According to ML-r2SCAN, AlNbTa2 in P4/mmm has a B_0 of 180 GPa.
According to ML-r2SCAN, Zn5Ni3 in Cmmm has a B_0 of 148 GPa.
According to ML-r2SCAN, Al7LuTe16O44 in P1 has a B_0 of 55 GPa.
According to ML-r2SCAN+rVV10, C18H32Cl2S2O4 in P-1 has a B_0 of 11.4 GPa.
According to ML-r2SCAN, Sn2Y4PN in P-3m1 has a B_0 of 83 GPa.
At the ML-r2SCAN level, LuVBW7Au2 in P1 shows a B_0 of 233 GPa.
At the ML-r2SCAN+rVV10 level, Ni2YCa in R3m shows a B_0 of 44.6 GPa.
At the ML-r2SCAN level, KC3ON3 in C2/c shows a B_0 of 16.3 GPa.
According to ML-r2SCAN, AuCu2Mg9Sr4Ba8 in Pm has a B_0 of 17.7 GPa.
At the ML-r2SCAN level, Si5Sb6O25 in P1 shows a B_0 of 105 GPa.
According to ML-r2SCAN+rVV10, C2H4AgP3S2 in P21/c has a B_0 of 19.3 GPa.
At the ML-r2SCAN level, Ru4TmB4 in Imm2 shows a B_0 of 257 GPa.